Learned estimates of DFT results for real and hypothetical materials (not calculations).

With ML-hybrid DFT (HSE06), we obtain for BaP5 in Pnma, #62 a predicted energy band gap of 0.3 eV.

With ML-DFT (r2SCAN), we obtain for amorphous ZrPtCuB (atomic ratio Zr:Pt:Cu:B = 48:37:8:7) (remark: a learned potential made the glass) a mass density ρm of 11.1 g/cm³.

With ML-r2SCAN and r2SCAN+rVV10, we obtain for MnGe4Se5 in I4, #79 a static relative permittivity of 89.

With ML-r2SCAN+rVV10, we obtain for a two-layer Ta2S slab (remark: this method failed a lab check) a work of separation W_sep of 0.62 J/m^2.

Calculations on SrAl4Te7 in Pmn2_1, #31 with ML-r2SCAN+rVV10 yield a predicted energy band gap of 2.1 eV.

With ML-r2SCAN+rVV10 with HSE06 band edges, we obtain for 1L InSe supported on NbC(100) (remark: this method failed a lab check) an Ec − EF at the interface of 0.0 eV.

With ML-DFT (r2SCAN), we obtain for amorphous Hf11Se89 (remark: a learned potential made the glass) a static dielectric constant of 10.

Calculations on a crystalline ScVN2 gate electrode on a-ZrO2 with ML-DFT (r2SCAN) (remark: a learned potential made the glass; this method failed a lab check) yield a gate electrode EWF of 3.7 eV.

With ML-DFT (r2SCAN), we obtain for Pu5GaSb6Mo3S8 in P-3m1 a predicted energy band gap of 0.0 eV.

With ML-hybrid DFT (HSE06), we obtain for Rb3LiPu2Se6 in P1 a predicted energy band gap of 1.2 eV.

With ML-DFT (r2SCAN), we obtain for Fe12AgLa5Si6O29 in Cmm2, #35 a bulk modulus B of 136 GPa.

Calculations on the (10-11) surface of HfB2 in P6/mmm with ML-DFT (r2SCAN) yield an adsorption energy E_ads of O at the r2SCAN level of -2.4 eV.